Estimated by a model fitted to DFT

According to ML-predicted r²SCAN, Si-vacancy-assisted migration of Si-site N in C54 TiSi2 (Fddd) has a migration barrier of 1.14 eV.

According to surrogate r²SCAN, P-vacancy-assisted migration of P-site O in zinc-blende GaP (F-43m) (2- charge state) has a migration barrier of 2.8 eV.

At the ML-r²SCAN level, Br hopping between interstitial positions in rhombohedral AlLaO3 (R-3c) (1- charge state) shows a migration barrier of 1.19 eV.

At the surrogate HSE06 level, C-vacancy-assisted migration of C-site Fe in 3C-SiC (F-43m) (2+ charge state) shows a migration barrier of 6.4 eV.

According to estimated r²SCAN, Mn hopping between interstitial positions in bixbyite In2O3 (Ia-3) (1+ charge state) has a migration barrier of 0.65 eV.

According to ML-estimated r²SCAN, N hopping between interstitial positions in zircon-type ZrSiO4 (I41/amd) (1- charge state) has a migration barrier of 1.33 eV.

According to ML-HSE06, Pt hopping between interstitial positions in zinc-blende BN (F-43m) (2+ charge state) has a migration barrier of 2.5 eV.

At the surrogate HSE06 level, Al hopping between interstitial positions in zinc-blende ZnS (F-43m) (1- charge state) shows a migration barrier of 1.02 eV.